# Neural-network predictions for materials that may not exist (not first-principles results)

crystal & space group & case & method & remark & result \\
\hline
ScRhCa3O6 & R-3c & - & ML-r2SCAN+U & without LO-TO splitting & highest optical phonon frequency at Γ 650 cm^-1 \\
Al2SnB2O6F2 & I41/amd & indium substituting for tin (InSn) & ML-HSE06 & further charges may be stable & ε(0/-) − Ev 2.35 eV \\
SiO2/HfO2 (amorphous, oxide dipole layer with Sr/Ce = 75/25) & - & - & ML-r2SCAN & a learned potential made the glass; this method failed a lab check; the HfO2 is largely crystalline & Vth shift -0.912 V \\
Hf5Si4(101) slab & Pnma & - & ML-BEEF-vdW, on RPBE's structures & - & adsorption energy ΔE_ads of CO calculated with the BEEF-vdW functional -2.51 eV \\
Al0.8125In0.1875As/GaP0.5625As0.4375 heterojunction grown on GaAs(001) & - & - & ML-HSE06 with spin–orbit coupling & this method failed a lab check & VBO (In0.1875Al0.8125As relative to GaAs0.4375P0.5625) -0.22 eV \\
In0.25Ga0.75P0.9375Sb0.0625/In0.0625Ga0.9375As0.875Sb0.125 on GaAs(110) & - & - & ML-HSE06 with spin–orbit coupling & this method failed a lab check & VBO (In0.25Ga0.75P0.9375Sb0.0625 relative to In0.0625Ga0.9375As0.875Sb0.125) -0.51 eV \\
Th2LiSi2 & P4/mbm & - & ML-r2SCAN & - & predicted Eg 0.00 eV \\
NbPb2NaF8 & P2/m & - & ML-HSE06 & - & predicted Eg 2.13 eV \\
Y2In/BeTe (001) interface & - & - & ML-r2SCAN & - & specific interface energy γi -0.87 J/m2 \\
non-crystalline (Al0.79Y0.21)2O3 & - & - & ML-r2SCAN & a learned potential made the glass & predicted electronic gap counting tail states 4.22 eV \\
Pm-3m TiRu(110) on I4/mmm Sr3Ti2O7(001) & - & - & ML-r2SCAN+rVV10 with HSE06 band edges & this method failed a lab check & Schottky barrier height for electrons 0.00 eV \\
non-crystalline ITZO (In:Sn:Zn = 39:37:24) & - & - & ML-r2SCAN & a learned potential made the glass & static dielectric constant 15.4 \\
tetragonal BiOF (001) on orthorhombic Ba2ZnBi2 (010) & - & - & ML-r2SCAN+rVV10 & this method failed a lab check & interfacial work of separation 0.63 J/m2 \\
HfSc2Ba3O9(0001) slab & P-3m1 & - & an ML model of the study of adsorption in HSE06 (starting from r2SCAN's structures) & - & hybrid-DFT (HSE06) adsorption energy for *H -2.37 eV \\
bcc cobalt & - & dilute Ga dopant & ML-r2SCAN & - & enthalpy of solution from the pure element -0.56 eV \\
Cd9O2C7 & P-4m2 & - & ML-GW (G0W0 from r2SCAN) & - & predicted Eg 0.41 eV \\
bismuth & R-3m & dilute Sc dopant & ML-r2SCAN+rVV10 & - & enthalpy of solution from the pure element -0.10 eV \\
Ga3O4F & C2/m & - & ML-r2SCAN & - & static εr 10.4 \\
perovskite manganese metastannate & Pnma & - & ML-r2SCAN+U & - & shear modulus of elasticity 85 GPa \\
VNb4O8(11-22) slab & P-31m & - & ML-r2SCAN & - & r²SCAN adsorption energy of O -1.67 eV \\
non-crystalline (Nb0.54P0.46)2O5 & - & - & ML-r2SCAN+rVV10 & a learned potential made the glass & mass density ρm 3.48 g/cm^3 \\
HoFeB & P4/nmm & (100) surface & ML-r2SCAN & - & r²SCAN adsorption energy of O -3.35 eV \\
silicon dicarbide & R-3m & - & ML-r2SCAN & - & K0 101 GPa \\
double-layer Ti5As2Te4 & - & - & ML-r2SCAN+rVV10 & this method failed a lab check & work of adhesion 0.378 J/m2 \\
bismuth antimonate(010) slab & P2/c & - & ML-PBEsol & - & surface energy per unit area 0.65 J/m2 \\
non-crystalline Ti-Y-Al-La-O (cation ratio Ti:Y:Al:La = 44:44:8:4) & - & - & ML-r2SCAN with HSE06's shift & a learned potential made the glass; this method failed a lab check & predicted Tauc gap energy ET 4.44 eV \\
Fe3CrAs4 & Pm & - & ML-r2SCAN+rVV10, quasi-harmonic to first order & - & average linear CTE at room temperature (r2SCAN) 13.8 ppm/°C \\
emplectite BiCuS2 (001) on TiF4 (001) [I4/mmm] & - & - & ML-r2SCAN+rVV10 & this method failed a lab check & interfacial work of separation 0.26 J/m2 \\
Bi2Zn7Te3S7 & Pc & sulfur–zinc anti-site defect pair, charge: 0 & ML-r2SCAN & - & formation energy of a pair of neighbouring anti-site defects 3.59 eV \\
Sn2CuAl3MgLiP7 & C2/m & - & ML-HSE06 & - & predicted Eg 1.29 eV \\
Pb (001) coating on andalusite-type Al2SiO5 (101) & - & - & ML-r2SCAN+rVV10 with HSE06 band edges & - & Schottky barrier height for electrons 2.52 eV \\
non-crystalline Si19.5Sr18.7Y4.2O44.3N13.2 & - & - & an ML model of a learned potential & - & ρ_mass 3.83 g/cm^3 \\